According to an ML model of a learned potential, amorphous SiAlLaON (24 at.% Si, 11.8 at.% Al, 1.1 at.% La, 54.2 at.% O and 8.8 at.% N) has a mass density ρm of 2.67 g/cm3. At the ML-r2SCAN+rVV10 level, a (102)-oriented tetragonal CuNi2NpSe4 surface (I-42m) shows an ionization potential (IP) of 5.00 eV. According to ML-r2SCAN meta-GGA, the (01-12) surface of InNbN3 (R-3) has a γ_surf of 0.98 J/m2. At the ML-HSE06 hybrid DFT level, monoclinic ClSbTe (C2/m) shows an estimated E_gap of 1.39 eV. According to ML-r2SCAN with HSE06's shift, amorphous AlHfTaNbON (15.2 at.% Al, 9.5 at.% Hf, 7.6 at.% Ta, 5.7 at.% Nb, 35.3 at.% O and 26.6 at.% N) (remark: a learned potential made the glass; this method failed a lab check) has an estimated optical band gap Eg from the Tauc plot of 3.34 eV. According to ML-r2SCAN+rVV10, monolayer PbI2 on ZrSiS has an unrelaxed work of separation W_sep of 0.23 J/m2. At the ML-r2SCAN meta-GGA level, CsGdMo2O8 (P2/c) (remark: without LO-TO splitting) shows a highest-frequency Γ mode without LO–TO splitting of 954 1/cm. At the ML-HSE06+SOC level, Hg0.0625Cd0.9375S/Al0.125Ga0.875Sb on ZnTe(001) (remark: this method failed a lab check) shows a CBO (Al0.125Ga0.875Sb relative to Hg0.0625Cd0.9375S) of 0.77 eV. At the ML-HSE06+SOC level, In0.6875Al0.3125P/Al0.8125Ga0.1875As0.4375P0.5625 on Ge(110) (remark: this method failed a lab check) shows a CBO (Al0.8125Ga0.1875As0.4375P0.5625 relative to In0.6875Al0.3125P) of -0.11 eV. According to ML-r2SCAN meta-GGA, a single La ↔ As site swap in hexagonal As2CLa6 (P6/mmm) (charge: 0) has an antisite pair formation energy (nearby sites) of 3.20 eV. At the ML-r2SCAN+rVV10 with HSE06 band edges level, Im-3m Fe(111) on Fm-3m Li3Sb(110), fit 3 (remark: this method failed a lab check) shows a φBn of 0.44 eV. At the ML-r2SCAN+rVV10 level, monoclinic CsK2TaTe4 (Cc) shows an estimated E_gap of 1.61 eV. According to ML-r2SCAN+rVV10 with HSE06 band edges, Cu(111) deposited on β-silicon nitride-structured Si3N4(10−10) has a φBn of 3.70 eV. At the ML-RPBE level, a (010)-oriented orthorhombic Ac3In13Ta6 surface (Cmcm) shows a RPBE-calculated oxygen adsorption energy ΔE_O* of -1.37 eV. According to ML-HSE06+SOC, the In0.125Al0.125Ga0.75As0.4375Sb0.5625/In0.25Al0.75As0.1875Sb0.8125 interface, (001) orientation, at the in-plane lattice constant of InP (remark: this method failed a lab check) has a CBO (In0.25Al0.75As0.1875Sb0.8125 relative to In0.125Al0.125Ga0.75As0.4375Sb0.5625) of 0.30 eV. According to ML-r2SCAN+rVV10, amorphous tantalum strontium oxide (Ta0.52Sr0.48O1.78) (remark: a learned potential made the glass) has a material density of 6.42 g/cm3. According to ML-r2SCAN+rVV10, rhombohedral AgO6VW (R3) has a shear modulus G of 30.4 GPa. At the ML-r2SCAN meta-GGA level, Mo3C2 (P63/mmc) shows a bulk modulus K of 330 GPa. At the ML-r2SCAN meta-GGA level, a single In ↔ Hf site swap in cubic CHf3In (Pm-3m) (charge: 0) shows an antisite pair formation energy (nearby sites) of 3.32 eV. According to ML-r2SCAN meta-GGA, Mn4Zn5Ga (P4/m) has a bulk modulus K of 91 GPa. At the ML-r2SCAN+rVV10 level, tetragonal Ce3Ga2K4S9Tl (P-42m) shows a direction-averaged phonon thermal conductivity of the isotopically pure crystal at 300 K from the Boltzmann transport equation with r2SCAN of 1.10 W m-1 K-1. At the ML-r2SCAN meta-GGA level, orthorhombic Cs2O2Sn (P212121) shows a mh* of 2.05 mₑ. At the ML model of the study of adsorption in HSE06+D4 (starting from r2SCAN+rVV10's structures) level, a (102)-oriented tetragonal AlMg3Rh4 surface (P4/mmm) shows a sulfur adsorption energy E_ads at the HSE06-D4 level of -2.55 eV. According to ML-HSE06 hybrid DFT, trigonal bismuth phosphate (P31m) has an estimated E_gap of 4.80 eV.